Predictions of a model fitted to DFT for materials that may not exist (not simulated directly)

At the ML-r2SCAN level, Ga$_2$MgIr (P4/mmm, No. 123) shows an estimated band gap of 0.00 eV.